Machine-learning estimates, not calculations

[surrogate r²SCAN+rVV10] Al(111) on Re-ended ReB2(0001) (rhenium diboride structure) (remark: this method has passed no lab check, and failed one on pairs that react): work of separation = 4.78 J/m²
[surrogate r²SCAN+rVV10] hexagonal Zr5Si3(0001)/hexagonal niobium disilicide (0001): work of separation = 4.03 J/m²
[surrogate r²SCAN+rVV10] orthorhombic tungsten ditelluride (001)/indium monoselenide (0001) (P63/mmc) (remark: this method failed a lab check: work of separation): work of separation = 0.26 J/m²
[surrogate r²SCAN+rVV10] tetragonal dimolybdenum boride (211)/cubic sodium chloride (100) (remark: this method failed a lab check: work of separation): work of separation = 0.6 J/m²
[surrogate r²SCAN+rVV10] trigonal silicon ditelluride (01-11)/tetragonal ruthenium dioxide (110): work of separation = 1.38 J/m²
[surrogate r²SCAN+rVV10] cubic trivanadium silicide (110)/hexagonal Pt2Si3(10-10): work of separation = 4.97 J/m²
[surrogate r²SCAN+rVV10] cubic boron arsenide (110)/monoclinic lutetium pyrosilicate (010): work of separation = 0.44 J/m²
[surrogate r²SCAN+rVV10] tungsten(110) (Im-3m)/rhombohedral bismuth(0001): work of separation = 1.5 J/m²
[surrogate r²SCAN+rVV10] tetragonal TaNi2(001)/tetragonal terbium vanadate (110) (remark: this method failed a lab check: work of separation): work of separation = 1.64 J/m²
[surrogate r²SCAN+rVV10] tetragonal V3S(110)/hexagonal strontium(0001): work of separation = 1.64 J/m²
[surrogate r²SCAN+rVV10] tetragonal Ba4As2O(110)/rhombohedral CuRhO2(10-14): work of separation = 2.02 J/m²
[surrogate r²SCAN+rVV10] rhombohedral molybdenum diboride (01-12)/trigonal dititanium oxide (01-11): work of separation = 4.1 J/m²